Estimated by a model fitted to DFT

compound & method & remark & work of separation [J/m²] \\
\hline
Co$_2$Si(001)/TaTe$_2$(20$\bar{1}$) stack & ML-predicted r²SCAN+rVV10 & - & 1.15 \\
NbPd$_3$(112)/TiH$_2$(101) stack & ML-predicted r²SCAN+rVV10 & - & 2.85 \\
R-3m Bi3Se4(0001) on Pbca ZnAs(010) & ML-predicted r²SCAN+rVV10 & this method failed a lab check: work of separation & 0.42 \\
AlInAs$_2$(001) [zincblende (100)]/FeSe$_2$(101) stack & ML-predicted r²SCAN+rVV10 & - & 0.86 \\
Pm-3m CoAl(110) on P63/mmc WS2(0001) & ML-predicted r²SCAN+rVV10 & this method failed a lab check: work of separation & 0.95 \\
SmRh(111)/Pt$_2$B(0001) stack & ML-predicted r²SCAN+rVV10 & - & 3.58 \\
Hf(10$\bar{1}$0)/TaB(010) stack & ML-predicted r²SCAN+rVV10 & - & 5.28 \\
Sn(110)/tetragonal HfO$_2$(100) stack & ML-predicted r²SCAN+rVV10 & this method failed a lab check: work of separation & 0.8 \\
RuB$_2$(110)/AgAlSe$_2$(110) stack & ML-predicted r²SCAN+rVV10 & this method failed a lab check: work of separation & 1.37 \\
PdGa(111)/Ni(110) stack & ML-predicted r²SCAN+rVV10 & - & 3.69 \\
Pd$_7$Se$_4$(110)/GdNbO$_4$(110) stack & ML-predicted r²SCAN+rVV10 & this method failed a lab check: work of separation & 1.06 \\
LaMg$_2$(111)/SrMg$_2$N$_2$(0001) stack & ML-predicted r²SCAN+rVV10 & this method failed a lab check: work of separation & 1.37 \\
Pm(0001)/Ti$_5$Al$_2$C$_3$(0001) stack & ML-predicted r²SCAN+rVV10 & - & 2.91 \\
Hf$_2$S(0001)/LiZn(100) stack & ML-predicted r²SCAN+rVV10 & - & 2.53 \\
LaSe(100)/AlSb(110) stack & ML-predicted r²SCAN+rVV10 & this method failed a lab check: work of separation & 0.98 \\
Cu$_3$Sn(100)/Cu(111) stack & ML-predicted r²SCAN+rVV10 & - & 2.72 \\